# Surrogate-model predictions for real and hypothetical materials (not first-principles results)

When La₂CBr in #166 is calculated with ML-r²SCAN+rVV10, the reflectance dip wavelength is 577 nm.
When Ga₃NiAg in #69 is calculated with ML-r2SCAN meta-GGA, the reflectance dip wavelength is 526 nm.
We ran ML-r2SCAN meta-GGA on La₂PdPt₃As₄ in #115 and found that its reflectance dip wavelength is 632 nm.
We ran ML-r2SCAN meta-GGA on SnTi₂AuN in #123 and found that its reflectance dip wavelength is 505 nm.
When BaCoSb2 in Cmcm is calculated with ML-r²SCAN+rVV10, the reflectance dip wavelength is 470 nm.
We ran ML-r2SCAN meta-GGA on Ti4Mn8Au4C2N3 in P4/mmm and found that its reflectance dip wavelength is 488 nm.
We ran ML-r2SCAN meta-GGA on ScNiIrGa in #216 and found that its reflectance dip wavelength is 494 nm.
When Ca₂Y₄O₅ in #12 is calculated with ML-r²SCAN+rVV10, the reflectance dip wavelength is 465 nm.
We ran ML-r2SCAN meta-GGA on Sc₄Pd₅Cu in #123 and found that its reflectance dip wavelength is 434 nm.
When BaCuAs₂ in #63 is calculated with ML-r2SCAN meta-GGA, the reflectance dip wavelength is 488 nm.
We ran ML-r2SCAN meta-GGA on LaIn3Ga in Cm and found that its reflectance dip wavelength is 522 nm.
We ran ML-r2SCAN meta-GGA on Mg₄Co₂AlGe in #187 and found that its reflectance dip wavelength is 474 nm.
We ran ML-r2SCAN meta-GGA on Mg₆ZnAl in #187 and found that its reflectance dip wavelength is 575 nm.
When LaZrZn₄Ga₂Co₄Pt₄ in #143 is calculated with ML-r2SCAN meta-GGA, the reflectance dip wavelength is 503 nm.
We ran ML-r2SCAN meta-GGA on Ir₂MnGa in #123 and found that its reflectance dip wavelength is 558 nm.
We ran ML-r²SCAN+rVV10 on EuY₂Te₄ in #122 and found that its reflectance dip wavelength is 598 nm.
When Ca2Zn7Ga in P-4m2 is calculated with ML-r2SCAN meta-GGA, the reflectance dip wavelength is 429 nm.
When TiCoZn in #65 is calculated with ML-r2SCAN meta-GGA, the reflectance dip wavelength is 527 nm.
When LaYMgAl in #216 is calculated with ML-r2SCAN meta-GGA, the reflectance dip wavelength is 482 nm.
When HfFe₄Pd in #216 is calculated with ML-r2SCAN meta-GGA, the reflectance dip wavelength is 419 nm.
When SrCa₂MgRh in #123 is calculated with ML-r2SCAN meta-GGA, the reflectance dip wavelength is 512 nm.
We ran ML-r2SCAN meta-GGA on Li₄CuGa₃ in #160 and found that its reflectance dip wavelength is 553 nm.
We ran ML-r2SCAN meta-GGA on LaPd₂Sn in #10 and found that its reflectance dip wavelength is 453 nm.
When Mg₂PtIn in #194 is calculated with ML-r2SCAN meta-GGA, the reflectance dip wavelength is 538 nm.